{"formula": "Zn3SiGe2O9", "sg": "P-31c", "case": "(11-24) surface", "xc": "ML-DFT-r2SCAN", "average surface stress (fxx + fyy)/2 (positive in tension) [N/m]": 0.03}
{"formula": "Ti10Ga3Sb3", "sg": "Fmm2", "case": "(110) surface", "xc": "ML-DFT-r2SCAN", "average surface stress (fxx + fyy)/2 (positive in tension) [N/m]": 2.28}
{"formula": "LaPd4Ag intermetallic", "sg": "No. 216", "case": "(110)-oriented surface", "xc": "ML-DFT-r2SCAN", "average surface stress (fxx + fyy)/2 (positive in tension) [N/m]": 1.22}
{"formula": "Y2Mg3Sc4S12", "sg": "Cm", "case": "(110) surface", "xc": "ML-DFT-r2SCAN", "average surface stress (fxx + fyy)/2 (positive in tension) [N/m]": 0.62}
{"formula": "Ag2CdSiTe4", "sg": "No. 121", "case": "(110)-oriented surface", "xc": "ML-r²SCAN+rVV10", "average surface stress (fxx + fyy)/2 (positive in tension) [N/m]": 0.35}
{"formula": "Zr6AlS2 (zirconium aluminum sulfide)", "sg": "No. 58", "case": "(110)-oriented surface", "xc": "ML-DFT-r2SCAN", "average surface stress (fxx + fyy)/2 (positive in tension) [N/m]": 1.21}
{"formula": "Y3InO (yttrium indium oxide)", "sg": "No. 221", "case": "(110)-oriented surface", "xc": "ML-r²SCAN+rVV10", "average surface stress (fxx + fyy)/2 (positive in tension) [N/m]": 1.36}
{"formula": "SrMgSi (strontium magnesium silicide)", "sg": "No. 129", "case": "(001)-oriented surface", "xc": "ML-DFT-r2SCAN", "average surface stress (fxx + fyy)/2 (positive in tension) [N/m]": 1.00}